Rough figures, taken from calculations and perturbed at random

Task: estimate the approximate HSE06 result for Ca on Hf's site in monoclinic HfO2 (P21/c) (remark: the host may rearrange around Ca_Hf(0)).
Answer: trap level Et − Ev (0/2-) 1.15 eV